At the ML-r²SCAN+rVV10 level, the hexagonal Hf(0001)/tetragonal Na2HgO2(001) interface, coincidence cell 2 shows an interfacial dipole of 1.53 eV.
According to ML-r²SCAN+rVV10, the SiO2(100) (P41212)/matlockite-type BaHBr(001) interface has an interfacial dipole of 1.54 eV.
According to ML-r²SCAN+rVV10, the tetragonal WO3(001)/tetragonal Ba4Sb2O(001) interface has an interfacial dipole of 2.58 eV.
At the ML-r²SCAN+rVV10 level, Pm-3m RbCaF3(100) on Pca21 ZrO2(100) shows an interfacial dipole of -2.47 eV.
According to ML-r²SCAN+rVV10, Cmcm InI(111) on Fd-3m Si(110), fit 3 has an interfacial dipole of -0.72 eV.
According to ML-r²SCAN+rVV10, Fm-3m Au(110) on P2/c ScTaO4(110) has an interfacial dipole of 0.37 eV.
At the ML-r²SCAN+rVV10 level, the cubic CdTe(100)/tetragonal Bi2O2Se(103) interface shows an interfacial dipole of 0.61 eV.
According to ML-r²SCAN+rVV10, the cubic CaS(100)/hexagonal InGaO3(10-12) interface has an interfacial dipole of -1.49 eV.
According to ML-r²SCAN+rVV10, the B1 LiF(100)/monoclinic Ga2O3(100) interface has an interfacial dipole of -1.09 eV.
At the ML-r²SCAN+rVV10 level, the B1 KF(100)/cubic ScN(100) interface shows an interfacial dipole of -2.34 eV.
According to ML-r²SCAN+rVV10, the NaCl-type LiI(110)/cubic BaSnO3(110) interface has an interfacial dipole of 0.18 eV.
According to ML-r²SCAN+rVV10, the orthorhombic Ca2Sn(001)/trigonal ThCu2P2(10-11) interface has an interfacial dipole of -0.91 eV.
According to ML-r²SCAN+rVV10, the cubic CoSi2(110)/tetragonal CuGaS2(110) interface has an interfacial dipole of 0.26 eV.
At the ML-r²SCAN+rVV10 level, the orthorhombic ZnAs(100)/orthorhombic InPO4(010) interface shows an interfacial dipole of -1.78 eV.
At the ML-r²SCAN+rVV10 level, Fm-3m TbAs(100) on F-43m InP(110) shows an interfacial dipole of -0.62 eV.
According to ML-r²SCAN+rVV10, Pm-3m ScPd3(100) on Fm-3m NiO(100) has an interfacial dipole of 0.49 eV.
According to ML-r²SCAN+rVV10, the trigonal Ta2C(0001)/brownmillerite Ca2Al2O5(110) interface has an interfacial dipole of 3.00 eV.
At the ML-r²SCAN+rVV10 level, the trigonal BaMg2Sb2(0001)/cubic Ca3SnO(110) interface shows an interfacial dipole of 1.07 eV.
According to ML-r²SCAN+rVV10, the face-centered cubic Ac(100)/trigonal Li2CeN2(0001) interface has an interfacial dipole of 1.09 eV.
At the ML-r²SCAN+rVV10 level, the chalcopyrite MgGeAs2(110)/cubic Sc2O3(100) interface shows an interfacial dipole of 1.41 eV.
According to ML-r²SCAN+rVV10, Pm-3m ScRh3(100) on F-43m CdS(110) has an interfacial dipole of 0.08 eV.
According to ML-r²SCAN+rVV10, the anti-K2NiF4-type Ca4Bi2O(001)/monoclinic LuNbO4(010) interface has an interfacial dipole of -0.06 eV.
At the ML-r²SCAN+rVV10 level, the cubic PbTiO3(110)/orthorhombic GeSe(001) interface shows an interfacial dipole of -0.59 eV.
At the ML-r²SCAN+rVV10 level, the monoclinic As2Te3(100)/polar orthorhombic ZrO2(210) interface shows an interfacial dipole of -0.31 eV.
At the ML-r²SCAN+rVV10 level, P-4m2 InGaAs2(001) [zincblende (100)] on P-3m1 Pr2O3(0001) shows an interfacial dipole of 0.80 eV.
At the ML-r²SCAN+rVV10 level, the rhombohedral MoB2(01-12)/cubic MgSe2(100) interface shows an interfacial dipole of -0.41 eV.
At the ML-r²SCAN+rVV10 level, the cotunnite-type BaH2(100)/rhombohedral MgPdF6(0001) interface shows an interfacial dipole of -3.53 eV.
According to ML-r²SCAN+rVV10, R-3m PtCoO2(01-12) on R-3 Zn2SiO4(21-31) has an interfacial dipole of -0.54 eV.
At the ML-r²SCAN+rVV10 level, the body-centered cubic W(110)/orthorhombic AgCu2PS4(010) interface shows an interfacial dipole of -0.30 eV.
According to ML-r²SCAN+rVV10, the orthorhombic YCuS2(100)/InSe(0001) (P63/mmc) interface has an interfacial dipole of 0.13 eV.
At the ML-r²SCAN+rVV10 level, Pna21 MgGeN2(010) on I-42d CuGaSe2(110) shows an interfacial dipole of -0.67 eV.
According to ML-r²SCAN+rVV10, the tetragonal Na2HgO2(110)/cubic CuI(110) interface has an interfacial dipole of -1.57 eV.